| crystal | symmetry | case | method | remark | result |
|---|---|---|---|---|---|
| BaSrO₄ | Cmmm, no. 65 | pair of Ba_Sr and Sr_Ba antisite defects, charge: 0 | ML-r²SCAN | - | defect formation energy E_form of a closely spaced antisite pair 0.37 eV |
| amorphous Si68Sr32 oxynitride with 10% N | - | - | ML-r2SCAN with HSE06's shift | a learned potential made the glass; this method failed a lab check | estimated Tauc band gap 5.74 eV |
| WNi4 on AlGaN2(000-1) | - | - | ML-r²SCAN | - | interfacial energy 2.41 J/m^2 |
| HfWTc2 | Fm-3m | - | ML-r²SCAN | - | bulk modulus 264 GPa |
| Sc₄CI₃Cl₃ | P4₂/mmc, no. 131 | - | ML-HSE06 | - | estimated energy band gap 0.00 eV |
| La₂Li₂SrRb₃Br₁₃ | P2₁/c, no. 14 | - | ML-r2SCAN+rVV10 | - | effective mass of electrons 43 m_0 |
| SrGe(PO4)2 | C2/m | (11-1) surface, from the bulk band edges | ML-HSE06 | - | valence band maximum below the vacuum level 9.10 eV |
| Al₇Pt₄Ho₃ | C2/m, no. 12 | - | ML-r²SCAN | - | formation energy from the elements -1.08 eV/atom |
| GaSb/In0.625Al0.375P on InAs(110) | - | - | ML-HSE06 with spin–orbit coupling | this method failed a lab check | valence band offset ΔEv (positive if lower in In₀.₆₂₅Al₀.₃₇₅P) 0.97 eV |
| Hf3Ta on amorphous ZrO2 with 4.5 O/nm² between them | - | - | ML-r²SCAN | a learned potential made the glass; this method failed a lab check | effective workfunction Φ_eff 3.60 eV |
| Na₃P | P6₃/mmc, no. 194 | - | ML-r²SCAN | without LO-TO splitting | ω_max(Γ) 255 cm-1 |
| Cs₇B₃O₈ | P6₃/mcm, no. 193 | - | ML-r²SCAN | - | mh 9.1 m_0 |